To the reader: each result here is what a machine-learned model estimates the named functional would give, not a calculation or measurement. Some random noise has been added.

Note that the ML-estimated r2SCAN+rVV10 relaxed work of adhesion for a film of Cu(111) on Sr-ended cubic perovskite-type SrMoO3(001) with a sheet density of 5.1e14 H atoms per cm² at the interface (remark: this method has passed no lab check, and failed one on pairs that react) is 1.2 J/m2.
For a layer of Nb(110) on a substrate of YB-ended YB2(11-21) (aluminium diboride structure) with a sheet density of 6.3e14 C atoms per cm² sandwiched between them (remark: not checked against measurements), ML-estimated r2SCAN gives the relaxed work of separation (impurity left on the energetically preferred surface) as about 3.3 J/m².
[ML-estimated r2SCAN+rVV10] The work of separation after relaxation for Co(0001) deposited over 7.6e14 atoms/cm² of Mg on ZrSiO4(100) (zircon structure) (remark: this method failed a lab check: a work of adhesion's change between two substrates) is 1.0 J/m².
Result for V(110)/spinel-type MgAl2O4(001) with a sheet density of 6.9e14 S atoms per cm² between film and substrate (remark: not checked against measurements), ML-estimated r2SCAN level, work of separation after relaxation: 0.00 J/m2.
